Estimates for ideal, clean interfaces

Compound; Functional; Remark; Work of separation [J/m²]
Fm-3m Cu(100) on I-42m Cu2CdSnS4(001); ML-estimated r2SCAN+rVV10; this method failed a lab check: work of separation; 1.62
YP(100) covered by Sn(110); ML-estimated r2SCAN+rVV10; -; 0.83
P21/c As2Se3(010) on I-42d CdSnP2(110); ML-estimated r2SCAN+rVV10; -; 0.39
Pt3Sn(111) on N-ended TaN(0001) (tungsten carbide structure); ML-estimated r2SCAN+rVV10; this method has passed no lab check, and failed one on pairs that react; 2.09
Fd-3m Bi2Ir2O7(111) on R-3m KLaO2(0001); ML-estimated r2SCAN+rVV10; this method failed a lab check: work of separation; 0.83
MoB2(01−12)/Mo(110) interface; ML-estimated r2SCAN+rVV10; this method has passed no lab check, and failed one on pairs that react; 4.4
I4/mcm W2B(101) on I41/amd TiO2(101); ML-estimated r2SCAN+rVV10; this method failed a lab check: work of separation; 2.28
Pt(100) covered by IrO2(101); ML-estimated r2SCAN+rVV10; -; 2.74
ZnSb(001) covered by Mo2GaC(0001); ML-estimated r2SCAN+rVV10; this method failed a lab check: work of separation; 2.75
HfSiO4(101)/Li(110) interface; ML-estimated r2SCAN+rVV10; this method failed a lab check: a work of adhesion's change between two substrates; 1.86
YB2(10-11) covered by SrTl(111); ML-estimated r2SCAN+rVV10; -; 1.77
Pm-3n V3Sb(110) on P63/mmc Zn(0001); ML-estimated r2SCAN+rVV10; -; 3.9
Ag3Sn(100) covered by ScPt3(100); ML-estimated r2SCAN+rVV10; -; 2.94
Fm-3m Co2FeAl(110) on P63/mmc Zr(10-11); ML-estimated r2SCAN+rVV10; -; 4.06
cubic CdSe(110) covered by TaAs(101); ML-estimated r2SCAN+rVV10; this method failed a lab check: work of separation; 1.59
Na(110) covered by ZrSi(001); ML-estimated r2SCAN+rVV10; -; 1.01
TaB2(0001) covered by Pt5Se4(001); ML-estimated r2SCAN+rVV10; -; 2.94
P4/mmm MnPd(110) on Pm-3n Mo3Ga(110); ML-estimated r2SCAN+rVV10; -; 4
BaMg2As2(0001) covered by IrO2(100); ML-estimated r2SCAN+rVV10; this method failed a lab check: work of separation; 1.83
Bi2Al4O9(010) covered by V6Si5(011); ML-estimated r2SCAN+rVV10; this method failed a lab check: work of separation; 1.06
Hf(0001) covered by Zr(10-10); ML-estimated r2SCAN+rVV10; -; 3.61
Ti(10-10) covered by W5Si3(110); ML-estimated r2SCAN+rVV10; -; 4.78
PtSn2(111) covered by Co2FeAl(111); ML-estimated r2SCAN+rVV10; -; 2.67
RbPrSe2(10-14) covered by TiO2(100) [P42/mnm]; ML-estimated r2SCAN+rVV10; -; 0.73